crystal & functional & remark & energy of formation per atom [eV per atom] \\
\hline
amorphous Se0.65Ge0.26As0.09 & ML-r2SCAN+D3 & a learned potential made the glass & -0.14 \\
amorphous As38Si6Se29Te27 & ML-r2SCAN+D3 & a learned potential made the glass & 0.00 \\
amorphous Te0.33S0.29Ge0.21Sb0.17 & ML-r2SCAN+D3 & a learned potential made the glass & -0.10 \\
amorphous Si0.68Sr0.23Y0.09O1.72 & ML-r2SCAN & a learned potential made the glass & -3.11 \\
amorphous Se0.68Sb0.2Ge0.12 & ML-r2SCAN+D3 & a learned potential made the glass & -0.15 \\
amorphous aluminum silicon tantalum scandium oxynitride (Si/(Al+Si+Ta+Sc) = 0.34, Ta/(Al+Si+Ta+Sc) = 0.1, Sc/(Al+Si+Ta+Sc) = 0.09, N/(N+O) = 0.06) & ML-r2SCAN & a learned potential made the glass & -2.94 \\
amorphous Te0.81Si0.15As0.04 & ML-r2SCAN+D3 & a learned potential made the glass & 0.08 \\
amorphous S0.84Ge0.11Ga0.05 & ML-r2SCAN+D3 & a learned potential made the glass & -0.11 \\